Predictions of a model fitted to DFT for real and hypothetical materials (not calculations).

[ML-r2SCAN+rVV10] lithium gallate (LiGaO2) in R-3m, (10-14) slab: ionization energy = 6.17 eV
[ML-r2SCAN+U] Sr7Mg2As6(20-1) surface in C2/m: ionization energy = 3.07 eV
[ML-r2SCAN meta-GGA] CeIn2O5(110) surface in Cmcm: ionization energy = 6.33 eV
[ML-r2SCAN meta-GGA] LiLaHf2N4(0001) surface in P-3m1: ionization energy = 2.50 eV
[ML-r2SCAN meta-GGA] Tl2MnO3(TeO3) in P2_13, (100) slab: ionization energy = 5.68 eV
[ML-r2SCAN meta-GGA] Ba8Tl3BiI12(100) surface in P2_1/m: ionization energy = 4.15 eV
[ML-r2SCAN meta-GGA] K2RaNb2O7(001) surface in I4/mmm: ionization energy = 4.10 eV
[ML-r2SCAN+rVV10] BaSr2As2P in P-1, (100) surface: ionization energy = 2.89 eV
[ML-r2SCAN meta-GGA] CdSiN2(110) surface in Pca2_1: ionization energy = 4.72 eV
[ML-r2SCAN meta-GGA] Li2Mo2O7 in P-1, (010) surface: ionization energy = 7.85 eV
[ML-r2SCAN+rVV10] V2Mo2O11(10-1) surface in P1: ionization energy = 8.14 eV
[ML-r2SCAN+rVV10] Mg2(CH2O2Cl)(BO3) in Ama2, (013) slab: ionization energy = 6.61 eV
[ML-r2SCAN meta-GGA] ferric oxide (Fe2O3) in P2/m, (112) slab: ionization energy = 6.20 eV
[ML-r2SCAN meta-GGA] Li2ZnGeSe4(100) surface in I-4: ionization energy = 5.98 eV
[ML-r2SCAN+rVV10] Pt3HfS8(01-13) surface in P-3m1: ionization energy = 5.97 eV
[ML-r2SCAN meta-GGA] FrDyO2(11-21) surface in P6_3/mmc (remark: 4f levels left out): ionization energy = 3.28 eV
[ML-r2SCAN meta-GGA] Ti2PoTe6 in Pnma, (010) surface: ionization energy = 4.93 eV
[ML-r2SCAN meta-GGA] Ba3ZnO4(010) surface in Pmm2: ionization energy = 2.92 eV
[ML-r2SCAN meta-GGA] Na5Mn2FeF12(112) surface in P-1: ionization energy = 4.75 eV
[ML-r2SCAN meta-GGA] Be3SiPN5(10-3) surface in C2: ionization energy = 6.01 eV
[ML-r2SCAN meta-GGA] CuAl3V2Se2(001) surface in P-4m2: ionization energy = 4.89 eV
[ML-r2SCAN+U] AlW3O8 in P-1, (1-11) surface: ionization energy = 5.25 eV
[ML-r2SCAN+rVV10] Li2BaSiSe4(102) surface in I-42m: ionization energy = 5.19 eV
[ML-r2SCAN+U+rVV10] Cs6NaCuMo2O12(001) surface in P-4m2: ionization energy = 4.07 eV